Estimated by a model fitted to DFT

Crystal; Theory; Remark; Work of separation [J/m²]
P-62m CaAgAs (10-10)/I4/mmm bismuth oxyselenide (101); ML-predicted r2SCAN+rVV10; -; 1
P6_3/m Nb3Se4 (10-10)/P2_1/m zirconium tritelluride (001); ML-predicted r2SCAN+rVV10; -; 0.93
P6_3/mmc strontium (0001)/Fm-3m nickel (100); ML-predicted r2SCAN+rVV10; -; 2.5
Pnma palladium monogermanide (111)/I-4 boron arsenate (100); ML-predicted r2SCAN+rVV10; this method failed a lab check: work of separation; 0.64
Ccce AuSn4 (110)/P4_2/mnm tin dioxide (110); ML-predicted r2SCAN+rVV10; this method failed a lab check: work of separation; 1.18
rock salt-structured lithium fluoride (001)/nickel monoaluminide (110) interface; ML-predicted r2SCAN+rVV10; this method failed a lab check: a work of adhesion's change between two substrates; 0.37
P-3m1 MgCl2(0001) on I-42d AgAlTe2(103); ML-predicted r2SCAN+rVV10; -; 0.15
Fm-3m neodymium monotelluride (100)/P4_2/mnm iridium oxide (110); ML-predicted r2SCAN+rVV10; -; 3.01
CoAl(110) on TiO2(110) (rutile structure); ML-predicted r2SCAN+rVV10; this method failed a lab check: a work of adhesion's change between two substrates; 1.31
O-terminated delafossite-structured PtCoO2 (0001)/CuAu (101) interface; ML-predicted r2SCAN+rVV10; this method has passed no lab check, and failed one on pairs that react; 2.64
Cmcm scandium monosilicide (001)/P6_3mc aluminum nitride (10-10); ML-predicted r2SCAN+rVV10; this method failed a lab check: work of separation; 2.63
Im-3m niobium (110)/I-42m Ag2BaGeS4 (001); ML-predicted r2SCAN+rVV10; this method failed a lab check: work of separation; 2.46
P6_3/mmc titanium aluminum carbide 312 (0001)/Pmn2_1 copper selenophosphate (110); ML-predicted r2SCAN+rVV10; this method failed a lab check: work of separation; 3.36
R-3m Pt3Te4(0001) on Fd-3m LaRh2(111); ML-predicted r2SCAN+rVV10; -; 1.85
Fm-3m neodymium monoselenide (100)/P6_3/mmc molybdenum diselenide (0001); ML-predicted r2SCAN+rVV10; this method failed a lab check: work of separation; 0.62
Fm-3m LaMg3(110) on Fd-3m LaPt2(110); ML-predicted r2SCAN+rVV10; -; 2.67
R-3m LiPb (01-12)/Fm-3m aluminum (110); ML-predicted r2SCAN+rVV10; -; 1.1
R-3m bismuth (01-15)/Fm-3m copper (100); ML-predicted r2SCAN+rVV10; -; 1.59
Pm-3m VIr3 (110)/Fm-3m calcium (100); ML-predicted r2SCAN+rVV10; -; 3.01
Im-3m tantalum (100)/P6_3/mmc hafnium (0001); ML-predicted r2SCAN+rVV10; -; 4.05
P6_3/mmc niobium gallium carbide (0001)/Pm-3m SrHg (111); ML-predicted r2SCAN+rVV10; -; 2.38
P4_2/mnm dititanium nitride (210)/Cmcm LaRh (111); ML-predicted r2SCAN+rVV10; -; 2.89